# Machine-learning estimates for real and hypothetical materials

[ML-r2SCAN] Ta6AuTm4 (Cmcm): luminous transmittance of a 10 nm thick film = 23.8 %
[ML-r2SCAN] Ag6Ga8Zn4Sc3Ba6 (R3m, rhombohedral): luminous transmittance of a 10 nm thick film = 27.5 %
[ML-r2SCAN] CaPdMnP2 (I-4m2): luminous transmittance of a 10 nm thick film = 35.3 %
[ML-r2SCAN] Ca2Rh4GeY3 (P-4m2, tetragonal): luminous transmittance of a 10 nm thick film = 31.9 %
[ML-r2SCAN] PbTiYb (P63/mmc, hexagonal): luminous transmittance of a 10 nm thick film = 23.3 %
[ML-r2SCAN] NbSc3N4 (Cmmm, orthorhombic): luminous transmittance of a 10 nm thick film = 82.5 %
[ML-r2SCAN] Zn4PtNi2 (R-3m, rhombohedral): luminous transmittance of a 10 nm thick film = 30.2 %
[ML-r2SCAN] Pd2Co3ZnAl13Sr3 (Fm-3m, cubic): luminous transmittance of a 10 nm thick film = 22.1 %
[ML-r2SCAN] Au2Ru6PdLa18Ca8 (P21/c, monoclinic): luminous transmittance of a 10 nm thick film = 29.3 %
[ML-r2SCAN] Cs2Rh2La (C2/m, monoclinic): luminous transmittance of a 10 nm thick film = 32.9 %
[ML-r2SCAN] InIr2La5 (I4/mcm, tetragonal): luminous transmittance of a 10 nm thick film = 28.0 %
[ML-r2SCAN] AuTiFe (P3m1, trigonal): luminous transmittance of a 10 nm thick film = 19.7 %
[ML-r2SCAN] PdZnTi4 (Cmmm, orthorhombic): luminous transmittance of a 10 nm thick film = 17.7 %
[ML-r2SCAN] MgPd8In3 (R3m): luminous transmittance of a 10 nm thick film = 28.5 %
[ML-r2SCAN] MgY2Se3 (I4/mmm, tetragonal): luminous transmittance of a 10 nm thick film = 65.3 %
[ML-r2SCAN] Ga2Au2Ag2Ca (R-3m, rhombohedral): luminous transmittance of a 10 nm thick film = 40.1 %
[ML-r2SCAN] AlIn2MgSr (I-4m2, tetragonal): luminous transmittance of a 10 nm thick film = 16.9 %
[ML-r2SCAN] La4Ta2As3O6 (R-3): luminous transmittance of a 10 nm thick film = 52.4 %
[ML-r2SCAN] Pt5Nb4Sr (P4/mmm, tetragonal): luminous transmittance of a 10 nm thick film = 21.0 %
[ML-r2SCAN] Pt2Ca (Fd-3m, cubic): luminous transmittance of a 10 nm thick film = 26.6 %
[ML-r2SCAN] Zr3Zn11 (Immm): luminous transmittance of a 10 nm thick film = 28.0 %
[ML-r2SCAN] Pd2Yb (Fd-3m, cubic): luminous transmittance of a 10 nm thick film = 24.7 %
[ML-r2SCAN] Sr2Pt6AlGe (C2/m): luminous transmittance of a 10 nm thick film = 23.2 %
[ML-r2SCAN] Sn4AuZn2 (C2/m, monoclinic): luminous transmittance of a 10 nm thick film = 13.8 %
[ML-r2SCAN] Al2Pd2NiMnTi2 (P-4m2, tetragonal): luminous transmittance of a 10 nm thick film = 19.2 %
[ML-r2SCAN] Zn8PtAu2 (C2/m, monoclinic): luminous transmittance of a 10 nm thick film = 24.4 %
[ML-r2SCAN] AlSc2Zr2MgLa6 (I212121, orthorhombic): luminous transmittance of a 10 nm thick film = 21.4 %
[ML-r2SCAN] YW2Al4 (I4/mmm): luminous transmittance of a 10 nm thick film = 28.0 %
[ML-r²SCAN+rVV10] BiGeTe2 (R-3m, rhombohedral): luminous transmittance of a 10 nm thick film = 13.2 %
[ML-r2SCAN] InPt2Gd (P63/mmc, hexagonal): luminous transmittance of a 10 nm thick film = 36.0 %
[ML-r2SCAN] Co4GaV3Hf (Cmmm, orthorhombic): luminous transmittance of a 10 nm thick film = 13.4 %
[ML-r2SCAN] Hf2TaCo3 (P4/mmm): luminous transmittance of a 10 nm thick film = 24.5 %